Ra2SrTeO6 (space group Fm-3m), Sr on Ra's site; ML-r²SCAN with HSE06 band edges (remark: further charges may be stable); (+/0) charge transition level above the VBM: 0.60 eV
ordoñezite (ZnSb₂O₆), fluorine substituting for oxygen; ML-HSE06 (remark: further charges may be stable); (+/0) charge transition level above the VBM: 2.78 eV
Cu₃Cd₂Li₂KAs₆ (space group #2), native arsenic interstitial; ML-HSE06 (remark: further charges may be stable); (+/0) charge transition level above the VBM: 0.32 eV
In₂HgO₄ (space group #227), iodine substituting for oxygen; ML-r²SCAN with HSE06 band edges (remark: further charges may be stable); (+/0) charge transition level above the VBM: 1.58 eV
Mg2GeO4 (space group Pnma), Nd on Ge's site; ML-HSE06 (remark: further charges may be stable; 4f levels left out); (+/0) charge transition level above the VBM: 0.90 eV
La₄N₂Se₃ (space group #15), bromine substituting for selenium; ML-r²SCAN+rVV10 with HSE06 band edges (remark: further charges may be stable); (+/0) charge transition level above the VBM: 2.39 eV
ordered InAs₀.₂₅P₀.₇₅ (space group #215), native phosphorus interstitial; ML-HSE06 (remark: further charges may be stable); (+/0) charge transition level above the VBM: 0.86 eV
In₂HgCu₂S₅ (space group #8), titanium substituting for indium; ML-HSE06 (remark: further charges may be stable); (+/0) charge transition level above the VBM: 0.56 eV
PuAcRb₂Te₄ (space group #10), rubidium vacancy; ML-r²SCAN with HSE06 band edges (remark: further charges may be stable); (+/0) charge transition level above the VBM: 0.11 eV
Y₃SbO₇ (space group #2), yttrium on the antimony site; ML-r²SCAN with HSE06 band edges (remark: further charges may be stable); (+/0) charge transition level above the VBM: 0.73 eV
BeSiAs₂ (space group #122), tantalum substituting for beryllium; ML-HSE06 (remark: further charges may be stable); (+/0) charge transition level above the VBM: 1.03 eV
ZnCd₂O₃ (space group #44), fluorine substituting for oxygen; ML-HSE06 (remark: further charges may be stable); (+/0) charge transition level above the VBM: 1.23 eV
TaYO₄ (space group #15), bromine substituting for oxygen; ML-r²SCAN with HSE06 band edges (remark: further charges may be stable); (+/0) charge transition level above the VBM: 4.33 eV
GaSr₃P₃ (space group #64), gallium on the phosphorus site; ML-r²SCAN+rVV10 with HSE06 band edges (remark: further charges may be stable); (+/0) charge transition level above the VBM: 0.52 eV
Rh₃YO₆ (space group #11), oxygen vacancy; ML-r²SCAN with HSE06 band edges (remark: further charges may be stable); (+/0) charge transition level above the VBM: 0.80 eV
Au₂Se₄O₁₁ (space group #15), chlorine substituting for oxygen; ML-DD-RSH-CAM (remark: further charges may be stable); (+/0) charge transition level above the VBM: 2.74 eV
Li₃Sb₇Se₁₉ (space group #176), selenium vacancy; ML-HSE06 (remark: further charges may be stable); (+/0) charge transition level above the VBM: 0.67 eV
Rb₂AsTe₂ (space group #12), arsenic vacancy; ML-DD-RSH-CAM (remark: further charges may be stable); (+/0) charge transition level above the VBM: 0.72 eV
Mg₆Se₅S (space group #12), aluminum substituting for magnesium; ML-r²SCAN with HSE06 band edges (remark: further charges may be stable); (+/0) charge transition level above the VBM: 2.64 eV
DyKS₂ (space group #166), iodine substituting for sulfur; ML-r²SCAN+rVV10 with HSE06 band edges (remark: further charges may be stable; 4f levels left out); (+/0) charge transition level above the VBM: 3.13 eV
SnK₂Br₆ (space group #128), native bromine interstitial; ML-HSE06 (remark: further charges may be stable); (+/0) charge transition level above the VBM: 1.48 eV
Cu3PS4 (space group Pmn21), Mg on Cu's site; ML-HSE06 (remark: further charges may be stable); (+/0) charge transition level above the VBM: 2.03 eV
PtCs₂I₆ (space group #5), iodine vacancy; ML-DD-RSH-CAM (remark: further charges may be stable); (+/0) charge transition level above the VBM: 0.97 eV
Ba2CdGe2O7 (space group P-421m), O vacancy; ML-DD-RSH-CAM (remark: further charges may be stable); (+/0) charge transition level above the VBM: 3.38 eV
Sc₂Ba₂Te₅ (space group #62), antimony substituting for tellurium; ML-r²SCAN+rVV10 with HSE06 band edges (remark: further charges may be stable); (+/0) charge transition level above the VBM: 0.13 eV
BaMgAsF (space group P4/nmm), Cr on Mg's site; ML-HSE06 (remark: further charges may be stable); (+/0) charge transition level above the VBM: 0.55 eV
BaSe₃S₄ (space group #143), sulfur on the barium site; ML-r²SCAN+rVV10 with HSE06 band edges (remark: further charges may be stable); (+/0) charge transition level above the VBM: 0.30 eV
SnBeCu₂S₄ (space group #121), chromium substituting for copper; ML-r²SCAN with HSE06 band edges (remark: further charges may be stable); (+/0) charge transition level above the VBM: 0.77 eV
ordered In₀.₂₅Ga₀.₇₅Sb (space group #215), gallium vacancy; ML-HSE06 (remark: further charges may be stable); (+/0) charge transition level above the VBM: 0.16 eV
InTlF₆ (space group #163), fluorine vacancy; ML-r²SCAN with HSE06 band edges (remark: further charges may be stable); (+/0) charge transition level above the VBM: 3.99 eV
CuYS₂ (space group #62), magnesium substituting for copper; ML-DD-RSH-CAM (remark: further charges may be stable); (+/0) charge transition level above the VBM: 3.06 eV
ZnCs₃H₅ (space group #140), gadolinium substituting for zinc; ML-r²SCAN with HSE06 band edges (remark: further charges may be stable; 4f levels left out); (+/0) charge transition level above the VBM: 1.96 eV